{"formula": "P-3m1 Sb2Te(0001) on Im-3m Ta(110)", "xc": "ML-r2SCAN+rVV10", "work function of Sb2Te minus that of Ta [eV]": -0.6}
{"formula": "CaGa2Te4", "sg": "I-4", "xc": "ML-r2SCAN and r2SCAN+rVV10", "refractive index n": 2.7}
{"formula": "La9Zn12Ni4Ir2", "sg": "Pm", "xc": "ML-DFT (r2SCAN)", "Debye-averaged speed of sound [km/s]": 2.0}
{"formula": "Pd3Zn5", "sg": "I4/mmm", "xc": "ML-DFT (r2SCAN)", "Re(ε) at 633 nm": -11}
{"formula": "Al2GeO5", "sg": "Pnma", "case": "interstitial Ge", "xc": "ML-hybrid DFT (HSE06)", "remark": "further charges may be stable", "Ec − ε(0/1+) [eV]": 1.8}
{"formula": "FrCSeO3F3", "sg": "R-3", "xc": "ML-hybrid DFT (HSE06)", "birefringence Δn": 0.04}
{"formula": "Zn4B8Ir3Ru", "sg": "P-6m2", "xc": "ML-DFT (r2SCAN)", "minimum unscreened plasma energy over polarizations [eV]": 2.2}
{"formula": "HfMo5", "sg": "C2/m", "xc": "ML-DFT (r2SCAN)", "ħω of the lowest plasmon [eV]": 11}
{"formula": "LaCoF6", "sg": "R-3m", "xc": "ML-r2SCAN+U shifted to the HSE06 gap", "index of refraction along c at a wavelength of 589 nm": 1.7}
{"formula": "Sr2Pd2Ca", "sg": "Immm", "xc": "ML-DFT (r2SCAN)", "450 nm reflectance [%]": 41}
{"formula": "Sm2CdPtO6", "sg": "R-3", "xc": "ML-DFT (r2SCAN)", "remark": "4f levels left out", "estimated volume deformation potential of the minimum direct band gap [eV]": -3.5}
{"formula": "Rb2CaH4", "sg": "I4/mmm", "xc": "ML-r2SCAN shifted to the HSE06 gap", "n∞": 1.6}